ML-r²SCAN+rVV10 gives amorphous Sn0.59Si0.16Ge0.15Ga0.1O1.95 (remark: a learned potential made the glass) a density of 5.42 g/cm³.